Formula	Space group	Functional	Compression modulus [GPa]
V2CrP4O16	P-1	ML-r2SCAN+U+rVV10	73
orthorhombic Zr<sub>4</sub>NiAuC<sub>2</sub>	Amm2	ML-r²SCAN	165
triclinic Cr<sub>2</sub>FeCoSb<sub>3</sub>	P-1	ML-r²SCAN	75
rhombohedral YNp<sub>3</sub>Ru<sub>6</sub>Pt<sub>8</sub>	R32	ML-r²SCAN	201
orthorhombic La<sub>3</sub>TiInS<sub>3</sub>	Immm	ML-r2SCAN+rVV10	74
orthorhombic La<sub>6</sub>Sb<sub>4</sub>AsP	Fddd	ML-r2SCAN+rVV10	61
tetragonal Ba<sub>5</sub>Pt<sub>2</sub>In	I4/mcm	ML-r²SCAN	24.9
trigonal Ce<sub>3</sub>Te<sub>4</sub>	P3	ML-r²SCAN	41.6
hexagonal CaHf<sub>15</sub>C<sub>12</sub>O<sub>6</sub>	P6<sub>3</sub>/mcm	ML-r²SCAN	185
cubic Ca<sub>3</sub>Ni<sub>4</sub>Ge<sub>4</sub>	I-43m	ML-r²SCAN	95
Mg3V3Si6Sn3Rh4	Pmc21	ML-r²SCAN	124
orthorhombic Ta<sub>2</sub>W<sub>3</sub>B<sub>6</sub>	Cmmm	ML-r²SCAN	338